ML-r2SCAN gives amorphous Ta49Hf28Lu23 oxide (remark: a learned potential made the glass) a static relative permittivity εr of 18.